# Machine-learning estimates for materials that may not exist

an ML model of a dielectric-dependent hybrid with spin–orbit coupling gives SrSnO3/La0.5Bi0.5Al0.25Sc0.75O3 on SrHf0.75Ti0.25O3(001) (remark: this method failed a lab check) a conduction band lineup (La0.5Bi0.5Al0.25Sc0.75O3 measured from SrSnO3) of 0.83 eV. an ML model of a dielectric-dependent hybrid with spin–orbit coupling gives the interface of SrHf0.5Sn0.5O3 with Ba0.5Sr0.5Zr0.25Sn0.75O3, strained to Ca0.5Pb0.5HfO3 (001) (remark: this method failed a lab check) a conduction band lineup (Ba0.5Sr0.5Zr0.25Sn0.75O3 measured from SrHf0.5Sn0.5O3) of -1.62 eV. an ML model of a dielectric-dependent hybrid with spin–orbit coupling predicts that the interface of Y0.5Bi0.5ScO3 with NaSbO3, strained to LaAlO3 (001) (remark: this method failed a lab check) has a conduction band lineup (NaSbO3 measured from Y0.5Bi0.5ScO3) of -2.13 eV. an ML model of a dielectric-dependent hybrid with spin–orbit coupling gives the interface of Y0.5Bi0.5Al0.25In0.75O3 with Ba0.5Pb0.5SnO3, strained to GdScO3 (001) (remark: this method failed a lab check) a conduction band lineup (Ba0.5Pb0.5SnO3 measured from Y0.5Bi0.5Al0.25In0.75O3) of -1.79 eV. an ML model of a dielectric-dependent hybrid with spin–orbit coupling predicts that the interface of PbTiO3 with KSbO3, strained to AgNbO3 (001) (remark: this method failed a lab check) has a conduction band lineup (KSbO3 measured from PbTiO3) of -2.42 eV. an ML model of a dielectric-dependent hybrid with spin–orbit coupling gives the interface of β-Al1.25Ga0.75O3 with β-Al0.5In0.25Ga1.25O3, strained to β-Al0.25Ga1.75O3 (010) (remark: this method failed a lab check) a conduction band lineup (β-Al0.5In0.25Ga1.25O3 measured from β-Al1.25Ga0.75O3) of -1.10 eV. an ML model of a dielectric-dependent hybrid with spin–orbit coupling predicts that the interface of KTaO3 with Sr0.5Pb0.5HfO3, strained to LaAl0.75Sc0.25O3 (001) (remark: this method failed a lab check) has a conduction band lineup (Sr0.5Pb0.5HfO3 measured from KTaO3) of 1.21 eV. an ML model of a dielectric-dependent hybrid with spin–orbit coupling gives KTa0.5Sb0.5O3/LaAl0.25Sc0.75O3 on AgTaO3(001) (remark: this method failed a lab check) a conduction band lineup (LaAl0.25Sc0.75O3 measured from KTa0.5Sb0.5O3) of 1.59 eV. an ML model of a dielectric-dependent hybrid with spin–orbit coupling gives β-Al0.25Ga1.75O3/β-Ga2O3 on β-Al0.5In0.5GaO3(−201) (remark: this method failed a lab check) a conduction band lineup (β-Ga2O3 measured from β-Al0.25Ga1.75O3) of -0.16 eV. an ML model of a dielectric-dependent hybrid with spin–orbit coupling gives the interface of PbTiO3 with AgTaO3, strained to La0.5Y0.5AlO3 (001) (remark: this method failed a lab check) a conduction band lineup (AgTaO3 measured from PbTiO3) of 0.33 eV. an ML model of a dielectric-dependent hybrid with spin–orbit coupling gives K0.5Ag0.5NbO3/Sr0.5Pb0.5Hf0.25Ti0.75O3 on KNbO3(001) (remark: this method failed a lab check) a conduction band lineup (Sr0.5Pb0.5Hf0.25Ti0.75O3 measured from K0.5Ag0.5NbO3) of 0.55 eV. an ML model of a dielectric-dependent hybrid with spin–orbit coupling predicts that β-AlGaO3/β-Al1.5Ga0.5O3 on β-Al0.75In0.5Ga0.75O3(010) (remark: this method failed a lab check) has a conduction band lineup (β-Al1.5Ga0.5O3 measured from β-AlGaO3) of 0.37 eV. an ML model of a dielectric-dependent hybrid with spin–orbit coupling predicts that the interface of BiGaO3 with Ba0.5Ca0.5TiO3, strained to PbZr0.5Ti0.5O3 (001) (remark: this method failed a lab check) has a conduction band lineup (Ba0.5Ca0.5TiO3 measured from BiGaO3) of -0.40 eV. an ML model of a dielectric-dependent hybrid with spin–orbit coupling gives Ba0.5Ca0.5HfO3/LaScO3 on NdScO3(001) (remark: this method failed a lab check) a conduction band lineup (LaScO3 measured from Ba0.5Ca0.5HfO3) of 0.73 eV. an ML model of a dielectric-dependent hybrid with spin–orbit coupling predicts that BiGaO3/CaSn0.25Ti0.75O3 on CaTiO3(001) (remark: this method failed a lab check) has a conduction band lineup (CaSn0.25Ti0.75O3 measured from BiGaO3) of -0.30 eV. an ML model of a dielectric-dependent hybrid with spin–orbit coupling gives β-Al0.75In0.5Ga0.75O3/β-Al0.75In0.25GaO3 on β-Ga2O3(010) (remark: this method failed a lab check) a conduction band lineup (β-Al0.75In0.25GaO3 measured from β-Al0.75In0.5Ga0.75O3) of 0.57 eV. an ML model of a dielectric-dependent hybrid with spin–orbit coupling gives the interface of KTa0.5Nb0.5O3 with La0.5Y0.5ScO3, strained to BiScO3 (001) (remark: this method failed a lab check) a conduction band lineup (La0.5Y0.5ScO3 measured from KTa0.5Nb0.5O3) of 2.89 eV. an ML model of a dielectric-dependent hybrid with spin–orbit coupling predicts that the interface of PbTiO3 with KNbO3, strained to PbZr0.25Ge0.75O3 (001) (remark: this method failed a lab check) has a conduction band lineup (KNbO3 measured from PbTiO3) of -0.56 eV. an ML model of a dielectric-dependent hybrid with spin–orbit coupling gives the interface of β-Al0.75Ga1.25O3 with β-Al0.5In0.25Ga1.25O3, strained to β-Al0.25Ga1.75O3 (010) (remark: this method failed a lab check) a conduction band lineup (β-Al0.5In0.25Ga1.25O3 measured from β-Al0.75Ga1.25O3) of -0.58 eV. an ML model of a dielectric-dependent hybrid with spin–orbit coupling gives the interface of Ba0.5Sr0.5Sn0.25Ge0.75O3 with KNbO3, strained to LaGaO3 (001) (remark: this method failed a lab check) a conduction band lineup (KNbO3 measured from Ba0.5Sr0.5Sn0.25Ge0.75O3) of 0.63 eV. an ML model of a dielectric-dependent hybrid with spin–orbit coupling gives the interface of YScO3 with K0.5Ag0.5TaO3, strained to K0.5Ag0.5TaO3 (001) (remark: this method failed a lab check) a conduction band lineup (K0.5Ag0.5TaO3 measured from YScO3) of -2.80 eV. an ML model of a dielectric-dependent hybrid with spin–orbit coupling predicts that the interface of β-Al0.75Ga1.25O3 with β-Al1.25In0.25Ga0.5O3, strained to β-Al0.25Ga1.75O3 (010) (remark: this method failed a lab check) has a conduction band lineup (β-Al1.25In0.25Ga0.5O3 measured from β-Al0.75Ga1.25O3) of -0.05 eV. an ML model of a dielectric-dependent hybrid with spin–orbit coupling gives the interface of β-Al0.75Ga1.25O3 with β-Al1.5Ga0.5O3, strained to β-AlGaO3 (−201) (remark: this method failed a lab check) a conduction band lineup (β-Al1.5Ga0.5O3 measured from β-Al0.75Ga1.25O3) of 0.67 eV. an ML model of a dielectric-dependent hybrid with spin–orbit coupling predicts that the interface of Ba0.5Sr0.5HfO3 with Ba0.5Pb0.5HfO3, strained to KNb0.5Sb0.5O3 (001) (remark: this method failed a lab check) has a conduction band lineup (Ba0.5Pb0.5HfO3 measured from Ba0.5Sr0.5HfO3) of -1.08 eV. an ML model of a dielectric-dependent hybrid with spin–orbit coupling predicts that the interface of SrTi0.75Ge0.25O3 with LaGa0.5Sc0.5O3, strained to BaSn0.75Ge0.25O3 (001) (remark: this method failed a lab check) has a conduction band lineup (LaGa0.5Sc0.5O3 measured from SrTi0.75Ge0.25O3) of 2.72 eV. an ML model of a dielectric-dependent hybrid with spin–orbit coupling gives YScO3/BiScO3 on KTa0.5Nb0.5O3(001) (remark: this method failed a lab check) a conduction band lineup (BiScO3 measured from YScO3) of -2.13 eV. an ML model of a dielectric-dependent hybrid with spin–orbit coupling gives the interface of Ba0.5Pb0.5TiO3 with NaSbO3, strained to LaAl0.75Sc0.25O3 (001) (remark: this method failed a lab check) a conduction band lineup (NaSbO3 measured from Ba0.5Pb0.5TiO3) of -0.72 eV. an ML model of a dielectric-dependent hybrid with spin–orbit coupling predicts that the interface of Ba0.5Ca0.5Zr0.75Ge0.25O3 with SrHfO3, strained to CaZrO3 (001) (remark: this method failed a lab check) has a conduction band lineup (SrHfO3 measured from Ba0.5Ca0.5Zr0.75Ge0.25O3) of 0.58 eV. an ML model of a dielectric-dependent hybrid with spin–orbit coupling gives the interface of Ba0.5Sr0.5Sn0.25Ge0.75O3 with Ba0.5Sr0.5ZrO3, strained to SmScO3 (001) (remark: this method failed a lab check) a conduction band lineup (Ba0.5Sr0.5ZrO3 measured from Ba0.5Sr0.5Sn0.25Ge0.75O3) of 3.02 eV. an ML model of a dielectric-dependent hybrid with spin–orbit coupling predicts that the interface of Ba0.5Sr0.5TiO3 with NaSbO3, strained to BaHf0.25Ti0.75O3 (001) (remark: this method failed a lab check) has a conduction band lineup (NaSbO3 measured from Ba0.5Sr0.5TiO3) of -1.37 eV. an ML model of a dielectric-dependent hybrid with spin–orbit coupling gives the interface of LaScO3 with BaHf0.25Ge0.75O3, strained to KNbO3 (001) (remark: this method failed a lab check) a conduction band lineup (BaHf0.25Ge0.75O3 measured from LaScO3) of -2.76 eV. an ML model of a dielectric-dependent hybrid with spin–orbit coupling predicts that the interface of β-Al0.75Ga1.25O3 with β-Al0.75In0.25GaO3, strained to β-AlGaO3 (010) (remark: this method failed a lab check) has a conduction band lineup (β-Al0.75In0.25GaO3 measured from β-Al0.75Ga1.25O3) of -0.34 eV.